Estimated by a model fitted to DFT

## C (space group Fd-3m, no. 227), potassium–beryllium defect pair (K_i–Be_C)
ML-HSE06 results
binding energy ((Be_C-K_i)^{+1} formed from Be_C^{0} + K_i^{+1}, isolated defects minus complex): 2.2 eV

## bixbyite Y2O3, sodium–fluorine defect pair (Na_Y–F_O)
surrogate HSE06 results
binding energy ((F_O-Na_Y)^{0} formed from F_O^{+1} + Na_Y^{-1}, isolated defects minus complex): 0.74 eV

## monoclinic HfO2 (space group P2_1/c, no. 14), N_i migration, 3+ charge state
estimated r²SCAN results
migration barrier: 1.94 eV

## diamond cubic Si (space group Fd-3m, no. 227), manganese–manganese defect pair (Mn_i–Mn_i)
ML-estimated HSE06 results
remark: shallow levels aren't counted
donor level (+1/0) below Ec: 0.27 eV

## 4H-SiC (space group P6_3mc, no. 186), magnesium–boron defect pair (Mg_Si–B_Si)
ML-predicted HSE06 results
binding energy ((B_Si-Mg_Si)^{0} formed from B_Si^{-1} + Mg_Si^{+1}, isolated defects minus complex): 0.87 eV

## bixbyite In2O3 (space group Ia-3), Se on O's site next to interstitial F
ML-predicted HSE06 results
remark: shallow levels aren't counted
transition level (+5/+3) above Ev: 0.76 eV

## wurtzite BeO (space group P63mc), Ag on Be's site next to Li on Be's site
ML-estimated HSE06 results
remark: shallow levels aren't counted
acceptor level (0/−1) above Ev: 1.45 eV

## θ-Al2O3 (space group C2/m), Al on O's site next to a vacancy of O
ML-HSE06 results
remark: shallow levels aren't counted
transition level (+5/+3) above Ev: 2.13 eV

## C54 TiSi2 (space group Fddd, no. 70), diffusion of the Ca_Ti-V_Ti complex
ML-estimated r²SCAN results
migration barrier: 3.68 eV

## wurtzite ZnO, nickel–arsenic defect pair (Ni_i–As_O)
surrogate HSE06 results
binding energy (neutral defects, isolated defects minus complex): 1.74 eV

## zinc-blende GaP (space group F-43m, no. 216), fluorine–carbon defect pair (F_P–C_Ga)
surrogate HSE06 results
remark: shallow levels aren't counted
acceptor level (0/−1) above Ev: 1.6 eV

## zinc-blende CdTe (space group F-43m, no. 216), cobalt–manganese defect pair (Co_i–Mn_Cd)
estimated HSE06 results
remark: shallow levels aren't counted
double donor level (+2/+1) above Ev: 0.32 eV